At the ML-PBEsol+U level, AlO₅Sr₂ in Cmcm shows a highest infrared intensity among the vibrational modes of 841 km/mol.
At the ML-r²SCAN+U and HSE06 level, Gd₃H₃O₈V in P2₁/m shows a highest infrared intensity among the vibrational modes of 1459 km/mol.
At the ML-r²SCAN level, C₁₇H₁₂N₂O in P-1 shows a highest infrared intensity among the vibrational modes of 1656 km/mol.
At the ML-r²SCAN+rVV10 and HSE06 level, RuBrClO in P42/m shows a highest infrared intensity among the vibrational modes of 1743 km/mol.
At the ML-r²SCAN and HSE06 level, F₆LiScSn in P312 shows a highest infrared intensity among the vibrational modes of 1310 km/mol.
At the ML-r²SCAN+U and HSE06 level, GaO₈SbSr₄ in Cmmm shows a highest infrared intensity among the vibrational modes of 1521 km/mol.
At the ML-r²SCAN+rVV10 and r²SCAN level, Br₃Sc in C2/m shows a highest infrared intensity among the vibrational modes of 451 km/mol.
At the ML-r²SCAN level, Zn4TeSe2S in I-42m shows a highest infrared intensity among the vibrational modes of 517 km/mol.
According to ML-r²SCAN+rVV10 and r²SCAN, Al₂Rb₂STe₃ in C2 has a highest infrared intensity among the vibrational modes of 533 km/mol.
At the ML-r²SCAN level, NaY(SeO3)2 in Pna21 shows a highest infrared intensity among the vibrational modes of 926 km/mol.
At the ML-r²SCAN level, BaGeO₅Zr in P2₁/c shows a highest infrared intensity among the vibrational modes of 1094 km/mol.
According to ML-r²SCAN+rVV10 and r²SCAN, GePdS₃ in C2/m has a highest infrared intensity among the vibrational modes of 337 km/mol.
According to ML-r²SCAN+U and HSE06, CuO₆TeY₂ in P1 has a highest infrared intensity among the vibrational modes of 1041 km/mol.
According to ML-r²SCAN, AlCu₄In₃Se₈ in P1 has a highest infrared intensity among the vibrational modes of 414 km/mol.
At the ML-r²SCAN level, Cd₂MgO₃ in Cmc2₁ shows a highest infrared intensity among the vibrational modes of 672 km/mol.
At the ML-r²SCAN level, Al2SnO4 in Ama2 shows a highest infrared intensity among the vibrational modes of 872 km/mol.
According to ML-r²SCAN, ClLuMgMo₃O₁₁ in Fdd2 has a highest infrared intensity among the vibrational modes of 2443 km/mol.
According to ML-r²SCAN, CdCs₂O₆Te₂ in R-3m has a highest infrared intensity among the vibrational modes of 2847 km/mol.
At the ML-r²SCAN level, Ca2TaN3 in Cmc21 shows a highest infrared intensity among the vibrational modes of 1777 km/mol.
At the ML-r²SCAN+rVV10 and r²SCAN level, Sr4Te3O in R3m shows a highest infrared intensity among the vibrational modes of 920 km/mol.
At the ML-r²SCAN+rVV10 and r²SCAN level, Ga₂S₂Te in I4₁md shows a highest infrared intensity among the vibrational modes of 534 km/mol.
According to ML-r²SCAN, In₄O₇Sr in C2 has a highest infrared intensity among the vibrational modes of 1021 km/mol.
At the ML-r²SCAN level, AlBeCuTe₄Zn in I-4 shows a highest infrared intensity among the vibrational modes of 747 km/mol.
According to ML-r²SCAN+U and HSE06, Ag₂Co₃F₁₈Ir₂Np in Aea2 has a highest infrared intensity among the vibrational modes of 1117 km/mol.